Estimates for ideal, clean interfaces

Crystal & Theory & Remark & W$_{sep}$ [J m-2] \\
\hline
Pm$\bar{3}$m MgAu(100)/Pm$\bar{3}$m Ca$_3$PN(110) interface & ML-r2SCAN+rVV10 & this method failed a lab check: work of separation & 1.22 \\
Pm$\bar{3}$m LaCd(110)/P2$_1$/m Nb$_2$Se$_3$(10$\bar{1}$) interface & ML-r2SCAN+rVV10 & - & 1.63 \\